Surrogate-model predictions for real and hypothetical materials.

tetragonal Hf16Au3N11 [I4/m]; ML-r2SCAN+rVV10; shear modulus: 119 GPa
tetragonal BaAgCuSiPo4 [P-4]; ML-r²SCAN; shear modulus: 13 GPa
orthorhombic RbP3 [Pmn21]; ML-r2SCAN+rVV10; shear modulus: 8 GPa
monoclinic W15O37N3 [C2/m]; ML-r²SCAN; shear modulus: 103 GPa
trigonal Zn2Zr3O8 [P3m1]; ML-r²SCAN; shear modulus: 49 GPa
tetragonal LaZr2Ir9 [P4/mmm]; ML-r²SCAN; shear modulus: 129 GPa
trigonal NaLaEuH6 [P3]; ML-r²SCAN; shear modulus: 28 GPa
rhombohedral K7Sc2In7O16 [R3m]; ML-r²SCAN; shear modulus: 53 GPa